Q: What does ML-DFT-r2SCAN give for tetragonal ZrPd12Al3 (P4/mmm, No. 123)?
A: The resistivity times mean free path along best axis is 13 ×10⁻¹⁶ Ω m².

Task: estimate the ML-HSE06 + spin-orbit coupling result for GaP/GaAs on GaP0.875Sb0.125(110).
Answer: estimated first layer's gap 2.2 eV

Q: What does ML-DFT-r2SCAN give for monoclinic Sc3HfTi (C2/m, No. 12)?
A: The permittivity at 633 nm (ε1) is -1.

Q: What does ML-r2SCAN+U shifted to the HSE06 gap give for Mg2SV3O8 (R-3)?
A: The refractive index at 589 nm (along c) is 2.3.